Estimates from a network trained on simulations for known or invented materials

At the ML-r²SCAN level, monoclinic Ca2TiIrS6 in P2_1/c (remark: probably metallic, and in good metals electrons carry most of the heat) shows a minimum lattice thermal conductivity of 0.88 W/m-K.